Neural-network predictions for known or invented materials (not calculations).

We ran ML-r²SCAN on the Sc-Ni-Pt-Ga compound ScNiPtGa [C2/m] and found that its imaginary part of the interband dielectric function at 2 eV is 18.2.
We ran ML-r²SCAN on the Ca-La-In-Pt compound CaLa2In4Pt4 [Cmcm] and found that its imaginary part of the interband dielectric function at 2 eV is 15.8.
We ran ML-r²SCAN on PtPd8Cr6Al2La3 [Pmm2] and found that its imaginary part of the interband dielectric function at 2 eV is 18.3.
We ran ML-r²SCAN on FeZn2MnMg2Sb2 [P-3m1] and found that its imaginary part of the interband dielectric function at 2 eV is 21.0.